Estimated by a model fitted to DFT

[ML-estimated hybrid DFT (HSE06)] wurtzite AlN [P63mc], Si on Al's site next to interstitial Cr: binding energy (isolated defects minus complex) for Si_Al^1+ + Cr_i^1- + e⁻ ⇌ (Si_Al-Cr_i)^1- = 1.57 eV
[surrogate hybrid DFT (HSE06)] sapphire (Al2O3), zirconium-iron pair (Zr_Al–Fe_Al) (remark: shallow levels aren't counted): (2+/1+) defect level above the top of the valence band = 0.74 eV
[ML-hybrid DFT (HSE06)] 4H-SiC [P63mc], O on C's site next to interstitial Cl (remark: shallow levels aren't counted): (3+/1+) defect level above the top of the valence band = 0.4 eV
[surrogate DFT (r2SCAN)] tetragonal ZrO2, migration of the gold interstitial, 1- charge state: migration barrier = 1.33 eV
[ML-estimated hybrid DFT (HSE06)] o-HfO2 [#29], vacancy-sodium pair (V_O–Na_Hf): binding energy (isolated defects minus complex) for Na_Hf^3- + V_O^2- ⇌ (Na_Hf-V_O)^5- = -0.43 eV
[estimated DFT (r2SCAN)] wurtzite ZnO, migration of the silicon interstitial, neutral charge state: migration barrier = 1.06 eV
[ML-estimated hybrid DFT (HSE06)] hexagonal BN, manganese-chromium pair (Mn_i–Cr_i) (remark: shallow levels aren't counted): (1+/0) defect level above the top of the valence band = 3.96 eV
[ML-hybrid DFT (HSE06)] diamond cubic Si [Fd-3m], interstitial Co next to interstitial vanadium (V, which isn't a vacancy) (remark: shallow levels aren't counted): (2+/1+) defect level above the top of the valence band = 0.45 eV
[ML-estimated hybrid DFT (HSE06)] HfZrO4 [#7], cobalt-zinc pair (Co_i–Zn_Zr), an ordered alloy: binding energy (isolated defects minus complex) for Zn_Zr^2- + Co_i^0 ⇌ (Zn_Zr-Co_i)^2- = 0.71 eV
[ML-hybrid DFT (HSE06)] beta-Ga2O3 [#12], nickel-beryllium pair (Ni_i–Be_Ga) (remark: shallow levels aren't counted): (1+/0) defect level below the bottom of the conduction band = 1.02 eV
[ML-predicted DFT (r2SCAN)] Y2O3 [Ia-3], Co migration by the interstitial mechanism, bixbyite, charge 0: migration barrier = 0.67 eV